Surrogate-model predictions

Compound, Space group, System, Theory, Migration barrier [eV]
Y2O3, Ia-3, "B migration by the interstitial mechanism, bixbyite, charge +3", ML-estimated HSE06, 2.07
WC-type TaN, P6̄m2, diffusion of the Ge_{N}-Vac_{N} complex, ML-predicted r2SCAN, 5.17
zircon-type HfSiO₄, I4₁/amd, "Cdᵢ diffusion, q = +2", ML-estimated r2SCAN, 0.15
BeO, P63mc, "Au migration by the interstitial mechanism, wurtzite, charge -1", ML-r2SCAN, 1
4H-SiC, P6₃mc, "Asᵢ diffusion, q = +2", surrogate HSE06, 2.05
InP, F-43m, "K migration by the interstitial mechanism, zinc-blende, charge +1", surrogate r2SCAN, 1.18
Al2O3, C2/m, "Nb migration by the vacancy mechanism, θ-phase, on Al's site, paired with a vacancy of Al, charge -2", ML-predicted HSE06, 2.79
ZnTe, F-43m, "Sn migration by the vacancy mechanism, zinc-blende, on Zn's site, paired with a vacancy of Zn, charge 0", ML-predicted HSE06, 1.53
monoclinic ZrO₂, P2₁/c, "diffusion of the Ca_{Zr}-Vac_{Zr} complex, q = -6", surrogate r2SCAN, 2.52
hexagonal BN, P6₃/mmc, "diffusion of the Se_{N}-Vac_{N} complex, q = +2", estimated HSE06, 5.7
SrTiO3, I4/mcm, "F migration by the interstitial mechanism, tetragonal, charge +1", surrogate r2SCAN, 1.7
bixbyite Sc₂O₃, Ia3̄, "Coᵢ diffusion, q = +1", surrogate r2SCAN, 1.29